- Fe₃Al(110) on a K₂Te(110) substrate: ML-r2SCAN+rVV10 with HSE06 band edges (remark: this method failed a lab check) Schottky barrier to the conduction band 0.40 eV
- Zn(0001) on a CaTa₄O₁₁(112̄2) substrate: ML-r2SCAN+rVV10 with HSE06 band edges (remark: this method failed a lab check) Schottky barrier to the conduction band 1.06 eV